A fitted model's guesses.

Q: What does ML-r²SCAN give for Sc2Zn2Hf (space group Immm, orthorhombic)?
A: The ε″ (interband, 3 eV) is 9.4.

Task: estimate the ML-r²SCAN result for Sc5CS5 (space group C2/m, monoclinic).
Answer: ε″ (interband, 3 eV) 5.79

Q: What does ML-r²SCAN+rVV10 give for Ge2TeS (space group Cmcm, orthorhombic)?
A: The ε″ (interband, 3 eV) is 19.5.

Q: What does ML-r²SCAN give for Pt2GaGe4 (space group R-3m, rhombohedral)?
A: The ε″ (interband, 3 eV) is 16.5.

Task: estimate the ML-r²SCAN result for VFe2In (space group P4/mmm).
Answer: ε″ (interband, 3 eV) 19.4

Q: What does ML-r²SCAN give for Sc4ZrP5 (space group Immm, orthorhombic)?
A: The ε″ (interband, 3 eV) is 12.2.

Q: What does ML-r²SCAN give for MgAg7As2 (space group I4/mmm)?
A: The ε″ (interband, 3 eV) is 10.2.

Q: What does ML-r²SCAN give for PrPt2Zn (space group Pmma, orthorhombic)?
A: The ε″ (interband, 3 eV) is 13.7.

Task: estimate the ML-r²SCAN result for Mg2PdIr5B2 (space group P4/mbm, tetragonal).
Answer: ε″ (interband, 3 eV) 13.1

Q: What does ML-r²SCAN give for CrRu4 (space group R-3m, rhombohedral)?
A: The ε″ (interband, 3 eV) is 27.8.

Task: estimate the ML-r²SCAN result for Zn6Ga5BiAs (space group Cmmm, orthorhombic).
Answer: ε″ (interband, 3 eV) 13.0

Task: estimate the ML-r²SCAN result for Na2LiAs2 (space group C2/m, monoclinic).
Answer: ε″ (interband, 3 eV) 5.53

Task: estimate the ML-r²SCAN result for FPdP (space group Pnma, orthorhombic).
Answer: ε″ (interband, 3 eV) 6.43

Task: estimate the ML-r²SCAN result for MnMoNiP3 (space group C2/m).
Answer: ε″ (interband, 3 eV) 15.3

Q: What does ML-r²SCAN give for CuAuPtGa2 (space group P4/nmm)?
A: The ε″ (interband, 3 eV) is 10.0.

Task: estimate the ML-r²SCAN result for Ta6Zn7Cd3P3Rh15 (space group I4mm, tetragonal).
Answer: ε″ (interband, 3 eV) 20.3

Task: estimate the ML-r²SCAN result for Rh2Pd2Si (space group P-3m1, trigonal).
Answer: ε″ (interband, 3 eV) 11.3

Task: estimate the ML-r²SCAN result for Cu4Zn5 (space group I4/mmm, tetragonal).
Answer: ε″ (interband, 3 eV) 12.0

Q: What does ML-r²SCAN give for MgCu6Zn5 (space group P-3m1, trigonal)?
A: The ε″ (interband, 3 eV) is 13.4.

Q: What does ML-r²SCAN give for Mg2Pd6Au (space group P42/mnm, tetragonal)?
A: The ε″ (interband, 3 eV) is 10.5.

Q: What does ML-r²SCAN give for LaAl3 (space group Cmcm, orthorhombic)?
A: The ε″ (interband, 3 eV) is 16.2.

Task: estimate the ML-r²SCAN result for YPt4Sn12 (space group Im-3, cubic).
Answer: ε″ (interband, 3 eV) 16.6

Q: What does ML-r²SCAN give for Ti4AgBaC2 (space group P63/mmc, hexagonal)?
A: The ε″ (interband, 3 eV) is 11.6.

Task: estimate the ML-r²SCAN result for TlCrOsO6 (space group P-6).
Answer: ε″ (interband, 3 eV) 4.14